- Sc on β-Ga2O3(100): ML-r2SCAN meta-GGA interfacial energy -6.83 J/m^2
- AgZn on BP(001): ML-r2SCAN meta-GGA interfacial energy 1.06 J/m^2
- TiSi2/AlGaN2(000-1) Schottky junction: ML-r2SCAN meta-GGA interfacial energy 0.75 J/m^2
- TiPdGe/β-Ga2O3(100) Schottky junction: ML-r2SCAN meta-GGA interfacial energy -1.14 J/m^2
- Gd/diamond(111) Schottky junction: ML-r2SCAN meta-GGA interfacial energy 1.81 J/m^2
- HfIr3/Cd2SeTe(001) Schottky junction: ML-r2SCAN meta-GGA interfacial energy 0.91 J/m^2
- VAu2/AlGaAs2(001) Schottky junction: ML-r2SCAN meta-GGA interfacial energy 0.73 J/m^2
- ZrMo2 on Ge(111): ML-r2SCAN meta-GGA interfacial energy -0.01 J/m^2